Read every value below as a machine-learned estimate of what the stated method would give, not as a calculation or measurement. Some random noise has been added.

Within surrogate HSE06, the E_bind (positive = bound) for neutral pair from neutral constituents for a Br–Mo defect pair (Br_{O}–Mo_{i}) in rutile TiO2 (P4_2/mnm, no. 136) comes to -0.6 eV.
The surrogate HSE06 total binding energy (fully separated minus clustered, neutral charge states throughout) for a complex of one vacancy and one Sn and two P on adjoining lattice sites in diamond-cubic Ge (Fd-3m) is 3.1 eV.
Based on surrogate HSE06, the E_b for neutral pair from neutral constituents (energy released on pairing) for a Ni–vacancy defect pair (Ni_Si–V_Si) in 4H-SiC (P63mc, hexagonal) is estimated at about 0.7 eV.
Surrogate r2SCAN+rVV10 puts the relaxed separation work (lower of the values for leaving the impurity on the film or on the substrate) for a film of Zn(0001) on TiSi2(001) (C49 structure) with H at a dose of 4.2e14 cm^-2 at the interface (remark: this method has passed no lab check, and failed one on pairs that react) at 1.3 J/m2.
For a system consisting of the NbIr/SiGe(001) heterointerface hosting one In atom in place of a host Si atom (remark: an idealized interface), the surrogate r2SCAN energy of segregation (dopant at the optimal interface site minus dopant in the semiconductor) is -0.8 eV.
Note on the W(110)/SiO2(0001) (quartz structure) stack with S impurities at 9.7e14 cm⁻² between the layers (remark: this method failed a lab check: a work of adhesion's change between two substrates): relaxed separation work (lower of the values for leaving the impurity on the film or on the substrate) with surrogate r2SCAN+rVV10 is 0.4 J/m2.
Surrogate r2SCAN predicts the work of separation (relaxed, with the impurity staying on whichever surface gives the lower energy) for a layer of Au(111) on a substrate of NbN(001) (rock salt type) with O at 0.62 monolayer coverage sandwiched between them (remark: not checked against measurements) to be 0.26 J/m2.
Checked the surrogate HSE06 E_bind (positive if bound) for neutral pair from neutral constituents for the (Ruᵢ–Te_{Ge}) defect complex in diamond-cubic Ge (Fd3̄m) and got about 1.2 eV.
Using surrogate HSE06, we find that the binding energy (positive if they attract) (between neutral defects) for a Br–Mn defect pair (Br_Si–Mn_Si) in Si is 2.3 eV.
Based on surrogate HSE06, the binding energy Eb (neutral pair from neutral constituents, energy released on pairing) for a vacancy of Sb next to interstitial Ti in zinc-blende GaSb (F-43m) is estimated at 2.39 eV.
The value we adopt for the surrogate HSE06 complex binding energy for neutral pair from neutral constituents (positive if bound) of the Ta–Ti complex (Ta_Be–Ti_Be) in wurtzite BeO is about 0.4 eV.
The table lists the surrogate HSE06 binding energy (positive if they attract) (between neutral defects) for a defect pair of a Ti interstitial and a Zr interstitial in zinc blende gallium(III) arsenide as 0.9 eV.
This section concerns hafnium at an interstitial site paired with a hydrogen atom occupying an oxygen lattice site in zinc oxide (ZnO), whose complex binding energy for neutral defects (positive = bound) in surrogate HSE06 is 0.74 eV.
As for Ru on Ge's site next to interstitial Sc in zinc-blende SiGe (F-43m, an ordered alloy), the E_bind (neutral defects, energy cost of separating the pair) with surrogate HSE06 comes out at 1.8 eV.
Result for an interstitial Sc atom at an interface site in the NbPt2 (relaxed from COD 1523673)/Si(110) stack (remark: an idealized interface), surrogate r2SCAN level, interfacial dopant segregation energy: -3.27 eV.
